Surrogate-model predictions

ML-estimated r2SCAN+rVV10 predicts that Ba(110) on WO3(001) (monoclinic tungsten trioxide structure) (remark: this method failed a lab check: a work of adhesion's change between two substrates) has an ideal work of separation (W_sep) of 2.57 J m-2.